Machine-learning estimates, not calculations

Within estimated HSE, Ti on Si's site next to Ti on Si's site in 4H-SiC (P63mc) is found to have an E_bind for Ti_{Si}⁰ + Ti_{Si}⁰ ⇌ (Ti_{Si}-Ti_{Si})⁰ (positive = bound) of 0.11 eV.
Within ML-predicted HSE, Co in an interstitial position paired with Na in an interstitial position (Co_{i}–Na_{i}) in silicon is found to have an E_bind for Co_{i}⁰ + Na_{i}⁺ ⇌ (Co_{i}-Na_{i})⁺ (positive = bound) of 0.11 eV.
Substitutional C on the O site paired with substitutional W on the Zr site (C_{O}–W_{Zr}) in ordered Hf0.5Zr0.5O2 (Pc) (long-range-ordered alloy) was studied in ML-estimated HSE, where its E_bind for C_{O}⁴⁺ + W_{Zr}²⁺ ⇌ (C_{O}-W_{Zr})⁶⁺ (positive = bound) equals 0.09 eV.
Substitutional As on the O site paired with Cr in an interstitial position (As_{O}–Cr_{i}) in hexagonal germanium dioxide was studied in estimated HSE, where its E_bind for As_{O}⁻ + Cr_{i}⁰ ⇌ (As_{O}-Cr_{i})⁻ (positive = bound) equals 1.02 eV.
Within ML-predicted HSE, substitutional W on the Ga site paired with Li in an interstitial position (W_{Ga}–Li_{i}) in beta-gallium oxide (C2/m) is found to have an E_bind for W_{Ga}²⁺ + Li_{i}⁺ ⇌ (W_{Ga}-Li_{i})³⁺ (positive = bound) of -0.7 eV.
Within ML-estimated HSE, substitutional In on the Zr site paired with substitutional Se on the O site (In_{Zr}–Se_{O}) in m-zirconia is found to have an E_bind for neutral pair from neutral constituents (positive = bound) of 1.62 eV.
Within ML-predicted HSE, interstitial H next to interstitial vanadium (V, which isn't a vacancy) in alpha-Al2O3 (R-3c) is found to have an E_bind for neutral pair from neutral constituents (positive = bound) of 3.2 eV.
Substitutional B on the Hf site paired with substitutional N on the O site (B_{Hf}–N_{O}) in monoclinic hafnium oxide (P2_1/c) was studied in ML-estimated HSE, where its E_bind for B_{Hf}²⁻ + N_{O}⁻ ⇌ (B_{Hf}-N_{O})³⁻ (positive = bound) equals -0.26 eV.
Within ML-predicted HSE, Br on N's site next to Ta on Ga's site in wurtzite GaN (P63mc) is found to have an E_bind for neutral pair from neutral constituents (positive = bound) of 0.72 eV.
Within surrogate HSE, Be on Zn's site next to Zr on Zn's site in wurtzite ZnO (P63mc) is found to have an E_bind for neutral pair from neutral constituents (positive = bound) of 0.16 eV.
O on Si's site next to interstitial Cr in zinc-blende SiGe (F-43m) (an ordered alloy) was studied in surrogate HSE, where its E_bind for O_{Si}⁻ + Cr_{i}⁰ ⇌ (O_{Si}-Cr_{i})⁻ (positive = bound) equals 1.79 eV.
Within surrogate HSE, F on O's site next to interstitial Cu in alpha-quartz SiO2 (P3221) (remark: shallow levels aren't counted) is found to have a (2-/0) defect level below the bottom of the conduction band of 0.66 eV.
Substitutional B on the Ga site paired with substitutional Ge on the Zn site (B_{Ga}–Ge_{Zn}) in IGZO (P2/m) (long-range-ordered alloy) was studied in ML-HSE, where its E_bind for Fermi energy at the conduction band edge (positive = bound) equals 0.18 eV.
Ga on a lattice site paired with vanadium in an interstitial position in germanium was studied in ML-HSE (remark: shallow levels aren't counted), where its (0/+) defect level above the top of the valence band equals 0.56 eV.
Within ML-HSE, interstitial In paired with Mn in an interstitial position (In_{i}–Mn_{i}) in indium phosphide is found to have an E_bind for Fermi energy at the conduction band edge (positive = bound) of 0.54 eV.
Substitutional C on the Hf site paired with substitutional Fe on the Hf site (C_{Hf}–Fe_{Hf}) in zircon-type hafnium silicate was studied in ML-HSE, where its E_bind for C_{Hf}⁺ + Fe_{Hf}⁺ ⇌ (C_{Hf}-Fe_{Hf})²⁺ (positive = bound) equals 0.35 eV.